crystal	theory	remark	result
film of tetragonal RuIn₃ (001) on K2NiF4-type Ba₂ZrS₄ (001)	ML-r2SCAN+rVV10 with HSE06 band edges	-	valence band offset of RuIn₃ with respect to Ba₂ZrS₄ 1.80 eV
film of β-Zr₂N₂S (0001) on chalcopyrite CuAlTe₂ (110)	ML-r2SCAN+rVV10 with HSE06 band edges	-	valence band offset of Zr₂N₂S with respect to CuAlTe₂ -1.03 eV
I4/mmm Ba2ZrO4(001) on P2/c ScNbO4(010)	ML-r2SCAN+rVV10 with HSE06 band edges	-	valence band offset of Ba₂ZrO₄ with respect to ScNbO₄ 0.69 eV
I-4 ZnIn2Se4(100) on F-43m NdPdBi(100)	ML-r2SCAN+rVV10 with HSE06 band edges	4f levels left out	valence band offset of ZnIn₂Se₄ with respect to NdPdBi -1.60 eV
I-42d CuInS2(110) on I-42d AgAlS2(101)	ML-r2SCAN+rVV10 with HSE06 band edges	-	valence band offset of CuInS₂ with respect to AgAlS₂ 0.80 eV
film of cubic Cs₂TeCl₆ (100) on monoclinic MgWO₄ (010)	ML-r2SCAN+rVV10 with HSE06 band edges	-	valence band offset of Cs₂TeCl₆ with respect to MgWO₄ 1.30 eV
film of orthorhombic Al₄CO₄ (010) on monoclinic BiSe₂ (100)	ML-r2SCAN+rVV10 with HSE06 band edges	-	valence band offset of Al₄CO₄ with respect to BiSe₂ -2.35 eV
I41/amd BaCu2O2(100) on Pbca HfO2(011)	ML-r2SCAN+rVV10 with HSE06 band edges	-	valence band offset of BaCu₂O₂ with respect to HfO₂ 2.05 eV
P4/nmm BiOCl(001) on Fm-3m LiBr(100)	ML-r2SCAN+rVV10 with HSE06 band edges	-	valence band offset of BiOCl with respect to LiBr -1.35 eV
film of rhombohedral Ga₇Te₁₀ (01-12) on rhombohedral InGaZnO₄ (11-20)	ML-r2SCAN+rVV10 with HSE06 band edges	-	valence band offset of Ga₇Te₁₀ with respect to InGaZnO₄ 2.23 eV
film of cubic ZnS (110) on orthorhombic CsS (010), fit 2	ML-r2SCAN+rVV10 with HSE06 band edges	-	valence band offset of ZnS with respect to CsS -0.98 eV
Fm-3m LiI(111) on R-3m TlSbTe2(0001)	ML-r2SCAN+rVV10 with HSE06 band edges	-	valence band offset of LiI with respect to TlSbTe₂ -1.84 eV
film of cubic SnTe (100) on hexagonal MgTe (10-10)	ML-r2SCAN+rVV10 with HSE06 band edges	-	valence band offset of SnTe with respect to MgTe 1.53 eV
film of cation-ordered rock-salt Li₃NbO₄ (100) on cubic GaAs (110)	ML-r2SCAN+rVV10 with HSE06 band edges	-	valence band offset of Li₃NbO₄ with respect to GaAs -3.15 eV
film of tetragonal AlGaAs₂ (100) [zincblende (110)] on cubic ZnAl₂O₄ (110)	ML-r2SCAN+rVV10 with HSE06 band edges	-	valence band offset of AlGaAs₂ with respect to ZnAl₂O₄ 3.41 eV
R-3 ZnGeO3(0001) on P2/c InNbO4(010)	ML-r2SCAN+rVV10 with HSE06 band edges	-	valence band offset of ZnGeO₃ with respect to InNbO₄ 0.17 eV
film of tetragonal Si₃Ge (210) [diamond structure (310)] on monoclinic BaBiO₃ (10-1)	ML-r2SCAN+rVV10 with HSE06 band edges	-	valence band offset of Si₃Ge with respect to BaBiO₃ 0.33 eV
film of rhombohedral ZnPdF₆ (01-12) on scheelite-type CaWO₄ (112)	ML-r2SCAN+rVV10 with HSE06 band edges	-	valence band offset of ZnPdF₆ with respect to CaWO₄ -1.69 eV
C2/c Nb2O5(100) on P63/mmc BaNiO3(10-10)	ML-r2SCAN+rVV10 with HSE06 band edges	-	valence band offset of Nb₂O₅ with respect to BaNiO₃ -0.46 eV
R-3m KLaO2(10-14) on Fm-3m KCl(100), fit 3	ML-r2SCAN+rVV10 with HSE06 band edges	-	valence band offset of KLaO₂ with respect to KCl 2.07 eV
film of tetragonal CsAgO (110) on monoclinic ZrO₂ (11-1)	ML-r2SCAN+rVV10 with HSE06 band edges	-	valence band offset of CsAgO with respect to ZrO₂ 1.50 eV
R-3m MgCN2(11-20) on P21/c La2SiO5(010)	ML-r2SCAN+rVV10 with HSE06 band edges	-	valence band offset of MgCN₂ with respect to La₂SiO₅ 1.25 eV
film of tetragonal BiOBr (001) on tetragonal Sr₃Ti₂O₇ (001)	ML-r2SCAN+rVV10 with HSE06 band edges	-	valence band offset of BiOBr with respect to Sr₃Ti₂O₇ -2.46 eV
film of NaCl-type LiI (100) on CrNiGe (100) [F-43m]	ML-r2SCAN+rVV10 with HSE06 band edges	-	valence band offset of LiI with respect to CrNiGe -2.07 eV